Estimates from a network trained on simulations for materials that may not exist:

At the ML-r2SCAN+rVV10 level, amorphous Si<sub>0.55</sub>Al<sub>0.45</sub>O<sub>0.869</sub>N<sub>0.604</sub> (remark: a learned potential made the glass) shows a formation energy per atom of -2.2 eV atom⁻¹. According to ML-r2SCAN+rVV10, amorphous Si20Ga14In18S48 (remark: a learned potential made the glass) has a formation energy per atom of -0.5 eV atom⁻¹. At the ML-r2SCAN+rVV10 level, amorphous Ge<sub>42</sub>Si<sub>20</sub>Se<sub>38</sub> (remark: a learned potential made the glass) shows a formation energy per atom of -0.1 eV atom⁻¹. According to ML-r2SCAN+rVV10, amorphous Al35Ti31Zr18La16 oxide (remark: a learned potential made the glass) has a formation energy per atom of -3.5 eV atom⁻¹.